# Approximate values from a learned model for real and hypothetical materials (not calculations)

Compound, Symmetry, System, Method, Remark, Result
Al0.42Y0.38Hf0.2O0.64N0.64 glass, -, -, ML-r²SCAN+rVV10, a learned potential made the glass, density (d) 5.47 g/cm^3
ordered Mg0.5Hg0.5Te, I-42d, temperature: 300, ML-r2SCAN, -, "Tr(κL)/3 of the isotopically pure material at room temperature (BTE, r2SCAN functional) 0.83 W/m·K"
Ru (0001)/Ta-terminated Ta2N (0001) interface, -, -, ML-r²SCAN+rVV10, this method failed a lab check, work of separation 6.31 J m-2
Ti2MgBaO6, Pmm2, -, ML-r2SCAN, -, ΔHf -3.28 eV/atom
F-43m AlP(110) on R-3m YOF(0001), -, -, ML-r²SCAN+rVV10 with HSE06 band edges, -, valence band offset of AlP with respect to YOF 3.08 eV
Zr3BaN, Cmcm, -, ML-r2SCAN, -, ΔHf -0.57 eV/atom
amorphous SiO2/HfO2 with an oxide layer of 75% Sc and 25% Ca, -, -, ML-r2SCAN, a learned potential made the glass; this method failed a lab check; the HfO2 is largely crystalline, Vth change -0.333 V
AlNa2F5, Cmcm, Y at the Na position (YNa), "an ML model of the study of a defect (r²SCAN, against HSE06's band edges, with one trapped carrier's self-interaction removed)", further charges may be stable, defect formation energy at mid-gap under the most favorable growth conditions -1.45 eV